# Approximate values from a learned model for materials that may not exist (not first-principles results)

monoclinic HfOS (#12), neutral missing oxygen atom, O-rich growth conditions
functional: ML-DFT (r2SCAN)
formation energy: 6.2 eV